{"compound": "Ni4GeGa3", "space_group": "Pm", "method": "ML-GGA-PBEsol", "ρ(300 K) [μΩ-cm]": 9.7}
{"compound": "KTi₂P₂", "space_group": "I4/mmm, no. 139", "method": "ML-r²SCAN", "ρ(300 K) [μΩ-cm]": 44.5}
{"compound": "BaSrYSi", "space_group": "C2/m, no. 12", "method": "ML-PBEsol with spin–orbit coupling", "ρ(300 K) [μΩ-cm]": 109}
{"compound": "Pt4ZnP3", "space_group": "Pmn21", "method": "ML-r²SCAN", "ρ(300 K) [μΩ-cm]": 75}
{"compound": "Zn₂PdH₂", "space_group": "I4/mmm, no. 139", "method": "ML-r²SCAN", "ρ(300 K) [μΩ-cm]": 10.2}
{"compound": "La₂RuC", "space_group": "Immm, no. 71", "method": "ML-r²SCAN", "ρ(300 K) [μΩ-cm]": 28.3}
{"compound": "YIn₂Rh₃", "space_group": "Amm2, no. 38", "method": "ML-r²SCAN", "ρ(300 K) [μΩ-cm]": 21.1}
{"compound": "Ir₃AsSe₂", "space_group": "P6₃/mmc, no. 194", "method": "ML-r²SCAN", "ρ(300 K) [μΩ-cm]": 37.5}
{"compound": "Al₅Fe₅Ni₂IrPd₈", "space_group": "Pmmm, no. 47", "method": "ML-r²SCAN", "ρ(300 K) [μΩ-cm]": 17.3}
{"compound": "AgZnSb", "space_group": "P6₃mc, no. 186", "method": "ML-r²SCAN", "ρ(300 K) [μΩ-cm]": 53}
{"compound": "Pd₆PtAg", "space_group": "P4/mmm, no. 123", "method": "ML-GGA-PBEsol", "ρ(300 K) [μΩ-cm]": 11.7}
{"compound": "Ba3Sb2O7", "space_group": "I4/mmm", "method": "ML-r²SCAN", "ρ(300 K) [μΩ-cm]": 36.0}
{"compound": "ScTaZnCuRu₂", "space_group": "R3m, no. 160", "method": "ML-PBEsol with spin–orbit coupling", "ρ(300 K) [μΩ-cm]": 41.1}
{"compound": "CaPtIr2O6", "space_group": "P3m1", "method": "ML-r²SCAN", "ρ(300 K) [μΩ-cm]": 35.1}
{"compound": "Ru₄Zn₃", "space_group": "I4/mmm, no. 139", "method": "ML-GGA-PBEsol", "ρ(300 K) [μΩ-cm]": 28.8}
{"compound": "Ti₂AlFe₃Pt₉O₁₃", "space_group": "P4mm, no. 99", "method": "ML-r²SCAN", "ρ(300 K) [μΩ-cm]": 16.8}
{"compound": "TiCrCuAl", "space_group": "F4̄3m, no. 216", "method": "ML-r²SCAN", "ρ(300 K) [μΩ-cm]": 44.8}
{"compound": "Mn₄AlCoC₃", "space_group": "Immm, no. 71", "method": "ML-r²SCAN", "ρ(300 K) [μΩ-cm]": 56}
{"compound": "MoNiP₂", "space_group": "P2/m, no. 10", "method": "ML-r²SCAN", "ρ(300 K) [μΩ-cm]": 27.8}
{"compound": "TbPdZn2", "space_group": "Cmcm", "method": "ML-PBEsol with spin–orbit coupling", "ρ(300 K) [μΩ-cm]": 32.1}
{"compound": "Ho2NiSi3", "space_group": "P6/mmm", "method": "ML-r²SCAN", "ρ(300 K) [μΩ-cm]": 26.4}
{"compound": "MgSbGe", "space_group": "P63/mmc", "method": "ML-r²SCAN", "ρ(300 K) [μΩ-cm]": 58}
{"compound": "KZr₂Ta₆AsN₄", "space_group": "Cm, no. 8", "method": "ML-r²SCAN", "ρ(300 K) [μΩ-cm]": 53}
{"compound": "Y₃Pt₅", "space_group": "I4/mmm, no. 139", "method": "ML-r²SCAN", "ρ(300 K) [μΩ-cm]": 14.3}
{"compound": "TmTh₃Al₄B₁₆", "space_group": "I4/mmm, no. 139", "method": "ML-r²SCAN", "ρ(300 K) [μΩ-cm]": 11.4}
{"compound": "Ca₃AsIr₂", "space_group": "P2₁3, no. 198", "method": "ML-r²SCAN", "ρ(300 K) [μΩ-cm]": 90}
{"compound": "MgNi2Ga2", "space_group": "R3", "method": "ML-r²SCAN", "ρ(300 K) [μΩ-cm]": 19.3}
{"compound": "Ta5VPt2B6", "space_group": "Amm2", "method": "ML-GGA-PBEsol", "ρ(300 K) [μΩ-cm]": 31.2}
{"compound": "La₃Se₂S", "space_group": "P3̄m1, no. 164", "method": "ML-PBEsol with spin–orbit coupling", "ρ(300 K) [μΩ-cm]": 24.3}
{"compound": "DyPIn", "space_group": "P6̄2m, no. 189", "method": "ML-r²SCAN", "ρ(300 K) [μΩ-cm]": 57}
{"compound": "In₆C₂O₂N", "space_group": "C2/m, no. 12", "method": "ML-GGA-PBEsol", "ρ(300 K) [μΩ-cm]": 34.3}
{"compound": "tongbaite (Cr₃C₂)", "method": "ML-r²SCAN", "ρ(300 K) [μΩ-cm]": 79}